Estimates, from a fitted model

For each compound: ML-estimated E_g [eV]; ML-estimated formation enthalpy [eV/atom]
SrAg₂GeSe₄: 1.38 -0.77
TiCo0.08Ni0.92O3: 2.44 -2.5
Si0.0252P0.0008Ge0.966Sn0.008: 0.71 -0.01
MoNa₃BrO₄ (P4/nmm): 4.46 -2.1
P₁.₉₉As₀.₀₁O₅: 7.22 -2.2
Ta0.5Hf0.5N0.4O1.6: 2.48 -3.0
SnGdNaS₄: 2.43 -1.4
LaC8O5: 3.37 -0.8